Formula  Method  Density (d) [g/cc]
glassy As₁₄Se₈₆  an ML model of a learned potential  4.13
glassy Si₀.₉Mg₀.₀₅Ti₀.₀₅O₁.₄₄₂N₀.₃₃₈  an ML model of a learned potential  2.45
amorphous Sc73Ge18Ti9 oxide  an ML model of a learned potential  3.89
glassy Ge₁₉Sb₁₆Se₃₂S₃₃  an ML model of a learned potential  3.80